C8F4P2Au2 (P2_1/c, #14)
functional: ML-r²SCAN+rVV10
remark: without LO-TO splitting
highest phonon wavenumber at q = 0 (without LO–TO splitting): 1859 1/cm

Al18Cu7Sn14Sb3P36 (P-1, #2)
functional: ML-r²SCAN+rVV10
remark: without LO-TO splitting
highest phonon wavenumber at q = 0 (without LO–TO splitting): 448 1/cm

Ni2InSb3 (P2_1, #4)
functional: ML-r2SCAN
remark: without LO-TO splitting
highest phonon wavenumber at q = 0 (without LO–TO splitting): 224 1/cm

Sc3InBi4Au8O24 (P-31m)
functional: ML-PBEsol+U
remark: without LO-TO splitting
highest phonon wavenumber at q = 0 (without LO–TO splitting): 687 1/cm